ML-r²SCAN+rVV10 predicts that monolayer Bi2Se3 on Fe(110) has an unrelaxed W_sep of 3.61 J m-2.
ML-r²SCAN+rVV10 predicts that tungsten disulfide monolayer/chromium(110) has an unrelaxed W_sep of 1.73 J m-2.
ML-r²SCAN+rVV10 predicts that α-In2Se3 monolayer (octahedral indium down)/copper(110) has an unrelaxed W_sep of 1.42 J m-2.
ML-r²SCAN+rVV10 gives monolayer GaSe on NiAl(110) an unrelaxed W_sep of 0.32 J m-2.